Machine-learning estimates, not calculations

| formula | symmetry | case | functional | result |
|---|---|---|---|---|
| α-Al2O3 | R-3c | C atom occupying an O lattice site next to a S atom occupying an O lattice site (C_{O}–S_{O}) | surrogate HSE | E_b for C_{O}[1−] + S_{O}[0] → (C_{O}-S_{O})[1−] (> 0 is attractive) 0.48 eV |
| monoclinic HfO2 | - | Nb atom occupying a Hf lattice site next to a Nb atom occupying a Hf lattice site (Nb_{Hf}–Nb_{Hf}) | ML-HSE | E_b for Nb_{Hf}[1−] + Nb_{Hf}[1−] → (Nb_{Hf}-Nb_{Hf})[2−] (> 0 is attractive) -0.09 eV |
| diamond-cubic Ge | Fd-3m | substitutional As atom next to K at an interstitial site (As_{Ge}–K_{i}) | surrogate HSE | E_b for As_{Ge}[1+] + K_{i}[1+] + 2 e⁻ → (As_{Ge}-K_{i})[0] (> 0 is attractive) 0.11 eV |
| 4H-SiC | - | La atom occupying a Si lattice site next to Li at an interstitial site (La_{Si}–Li_{i}) | surrogate HSE | E_b for neutral pair from neutral constituents (> 0 is attractive) 3.25 eV |
| zinc-blende ZnS | F-43m | C on Zn's site next to interstitial Cl | ML-predicted HSE | E_b for C_{Zn}[2+] + Cl_{i}[1−] → (C_{Zn}-Cl_{i})[1+] (> 0 is attractive) 1.9 eV |
| anatase (TiO2) | - | Sn atom occupying a Ti lattice site next to an Y atom occupying a Ti lattice site (Sn_{Ti}–Y_{Ti}) | estimated HSE | E_b for Sn_{Ti}[0] + Y_{Ti}[1−] → (Sn_{Ti}-Y_{Ti})[1−] (> 0 is attractive) -0.06 eV |
| α-quartz SiO2 | P3221 | F on O's site next to Sb on Si's site | ML-HSE | E_b for F_{O}[1+] + Sb_{Si}[1+] → (F_{O}-Sb_{Si})[2+] (> 0 is attractive) -0.81 eV |
| zinc-blende GaAs | - | Ge atom occupying a Ga lattice site next to a Zn atom occupying a Ga lattice site (Ge_{Ga}–Zn_{Ga}) | surrogate HSE | E_b for Ge_{Ga}[1+] + Zn_{Ga}[1−] → (Ge_{Ga}-Zn_{Ga})[0] (> 0 is attractive) 0.29 eV |
| diamond cubic Si | Fd-3m | W on Si's site next to interstitial vanadium (V, which isn't a vacancy) | estimated HSE | E_b for E_F at the VBM (> 0 is attractive) -0.64 eV |
| alpha-quartz GeO2 | - | Ta atom occupying a Ge lattice site next to an O vacancy (Ta_{Ge}–V_{O}) | estimated HSE | E_b for Ta_{Ge}[1+] + V_{O}[2+] → (Ta_{Ge}-V_{O})[3+] (> 0 is attractive) -0.85 eV |
| cubic Sc2O3 | - | La atom occupying a Sc lattice site next to a Ti atom occupying a Sc lattice site (La_{Sc}–Ti_{Sc}) | ML-predicted HSE | E_b for La_{Sc}[1+] + Ti_{Sc}[1+] → (La_{Sc}-Ti_{Sc})[2+] (> 0 is attractive) 0.05 eV |
| zinc-blende Si0.5Ge0.5 | - | P atom occupying a Ge lattice site next to a Zr atom occupying a Ge lattice site (P_{Ge}–Zr_{Ge}), ordered alloy | ML-predicted HSE | E_b for P_{Ge}[1+] + Zr_{Ge}[0] → (P_{Ge}-Zr_{Ge})[1+] (> 0 is attractive) 0.13 eV |
| zinc-blende GaSb | F-43m | vacancy of Ga next to interstitial Ni | ML-estimated HSE | E_b for V_{Ga}[1−] + Ni_{i}[0] + h⁺ → (V_{Ga}-Ni_{i})[0] (> 0 is attractive) 0.74 eV |
| cubic Cu2O | Pn-3m | Li atom occupying a Cu lattice site next to a Mg atom occupying a Cu lattice site (Li_{Cu}–Mg_{Cu}) | surrogate HSE | E_b for E_F at midgap (> 0 is attractive) 0.31 eV |
| ceria (CeO2) | Fm-3m | Ta atom occupying a Ce lattice site next to an O vacancy (Ta_{Ce}–V_{O}) | surrogate HSE | E_b for Ta_{Ce}[1+] + V_{O}[0] → (Ta_{Ce}-V_{O})[1+] (> 0 is attractive) 0.43 eV |
| cubic BAs | - | Ag atom occupying a B lattice site next to a Se atom occupying an As lattice site (Ag_{B}–Se_{As}) | estimated HSE | E_b for Ag_{B}[1−] + Se_{As}[1+] → (Ag_{B}-Se_{As})[0] (> 0 is attractive) 1.27 eV |
| zinc-blende GaP | F-43m | Li at an interstitial site next to Mn at an interstitial site (Li_{i}–Mn_{i}) | ML-estimated HSE | E_b for Li_{i}[1+] + Mn_{i}[0] → (Li_{i}-Mn_{i})[1+] (> 0 is attractive) 0.22 eV |
| molybdenite (MoS2) | P6_3/mmc | Ti atom occupying a Mo lattice site next to Fe at an interstitial site (Ti_{Mo}–Fe_{i}) | surrogate HSE | E_b for Ti_{Mo}[2−] + Fe_{i}[1+] → (Ti_{Mo}-Fe_{i})[1−] (> 0 is attractive) 1.14 eV |
| cubic diamond (C) | - | substitutional Be atom next to a substitutional F atom (Be_{C}–F_{C}) | estimated HSE | E_b for Be_{C}[1−] + F_{C}[2+] → (Be_{C}-F_{C})[1+] (> 0 is attractive) 6.28 eV |
| bixbyite In2O3 | Ia-3 | Ge atom occupying an In lattice site next to a K atom occupying an In lattice site (Ge_{In}–K_{In}) | surrogate HSE | E_b for Ge_{In}[1+] + K_{In}[2−] → (Ge_{In}-K_{In})[1−] (> 0 is attractive) 1.12 eV |
| orthorhombic Si2N2O | Cmc2_1 | K atom occupying a Si lattice site next to a Ti atom occupying a Si lattice site (K_{Si}–Ti_{Si}) | ML-predicted HSE | E_b for neutral pair from neutral constituents (> 0 is attractive) 0.88 eV |
| rhombohedral LaAlO3 | R-3c | Nb on La's site next to interstitial Ni | surrogate HSE | E_b for E_F at the CBM (> 0 is attractive) 1.35 eV |
| beta-Ga2O3 | C2/m | Ni on Ga's site next to interstitial Be | surrogate HSE | E_b for E_F at the CBM (> 0 is attractive) 1.1 eV |
| tetragonal SrTiO3 | I4/mcm | Lu on Ti's site next to interstitial Co | ML-predicted HSE | E_b for neutral pair from neutral constituents (> 0 is attractive) 3.13 eV |